Estimated by a model fitted to DFT

According to surrogate r2SCAN+rVV10, the Ti3InN(100) [Pm-3m]/Ca(100) [Fm-3m] interface has a work of separation of 1.45 J/m².

According to surrogate r2SCAN+rVV10, Pa-3 PdSb2(110) on Pm-3m HoTl(110) has a work of separation of 2.31 J/m².

According to surrogate r2SCAN+rVV10, the HoAs(100) [Fm-3m]/Na3P(0001) [P6_3/mmc] interface (remark: this method failed a lab check: work of separation) has a work of separation of 0.62 J/m².

According to surrogate r2SCAN+rVV10, the NaBr(100) [Fm-3m]/InGaP2(001) [P-4m2] [zincblende (100)] interface has a work of separation of 0.49 J/m².

According to surrogate r2SCAN+rVV10, the TmIn3(100) [Pm-3m]/MoS2(0001) [P6_3/mmc] interface (remark: this method failed a lab check: work of separation) has a work of separation of 0.98 J/m².

At the surrogate r2SCAN+rVV10 level, the ThOS(001) [P4/nmm]/MgO2H2(0001) [P-3m1] interface shows a work of separation of 0.29 J/m².

At the surrogate r2SCAN+rVV10 level, Cmcm ScSi(010) on I-42d CuGaS2(110) (remark: this method failed a lab check: work of separation) shows a work of separation of 1.62 J/m².

At the surrogate r2SCAN+rVV10 level, the Fe3O4(111) [Fd-3m]/CsCuO(010) [Cmcm] interface (remark: this method failed a lab check: work of separation) shows a work of separation of 0.84 J/m².

According to surrogate r2SCAN+rVV10, the Nb5B6(010) [Cmmm]/YPO4(100) [I4_1/amd] interface (remark: this method failed a lab check: work of separation) has a work of separation of 1.4 J/m².

At the surrogate r2SCAN+rVV10 level, the Ag(100) [Fm-3m]/InGaSb2(100) [P-4m2] [zincblende (110)] interface (remark: this method failed a lab check: work of separation) shows a work of separation of 1.18 J/m².

According to surrogate r2SCAN+rVV10, the CrSb(10-10) [P6_3/mmc]/Ta3B2(111) [P4/mbm] interface has a work of separation of 3.35 J/m².

According to surrogate r2SCAN+rVV10, the Cu(110) [Fm-3m]/Cs2PtCl6(110) [Fm-3m] interface (remark: this method failed a lab check: work of separation) has a work of separation of 0.61 J/m².

At the surrogate r2SCAN+rVV10 level, the V6Si5(010) [Ibam]/Hf(10-10) [P6_3/mmc] interface shows a work of separation of 4.37 J/m².

According to surrogate r2SCAN+rVV10, the HfSiO4(100) [I4_1/amd]/YF3(010) [Pnma] interface has a work of separation of 0.84 J/m².

At the surrogate r2SCAN+rVV10 level, Im-3m W(110) on Fm-3m NaBr(100) (remark: this method failed a lab check: work of separation) shows a work of separation of 0.38 J/m².

At the surrogate r2SCAN+rVV10 level, the Ta6S(10-1) [C2/c]/HoHg(110) [Pm-3m] interface shows a work of separation of 2.71 J/m².

According to surrogate r2SCAN+rVV10, the LaPb3(100) [Pm-3m]/LaZn5(11-21) [P6/mmm] interface has a work of separation of 1.76 J/m².

At the surrogate r2SCAN+rVV10 level, the HoTl(100) [Pm-3m]/ZrN(100) [Fm-3m] interface shows a work of separation of 2.25 J/m².

At the surrogate r2SCAN+rVV10 level, the Na(100) [Im-3m]/Ac(100) [Fm-3m] interface shows a work of separation of 0.89 J/m².

According to surrogate r2SCAN+rVV10, the Mo3Si(110) [Pm-3n]/SrCN2(01-12) [R-3m] interface (remark: this method failed a lab check: work of separation) has a work of separation of 1.74 J/m².

According to surrogate r2SCAN+rVV10, P63/mcm Sc5Si3(10-10) on Pm-3m CoAl(110) has a work of separation of 3.68 J/m².

According to surrogate r2SCAN+rVV10, the Xe(110) [Fm-3m]/SnSe(010) [Cmcm] interface has a work of separation of 0.16 J/m².

According to surrogate r2SCAN+rVV10, P63mc GaN(10-10) on F-43m CdSe(110) has a work of separation of 0.72 J/m².

At the surrogate r2SCAN+rVV10 level, the AgAlS2(101) [I-42d]/GaP(110) [F-43m] interface shows a work of separation of 0.68 J/m².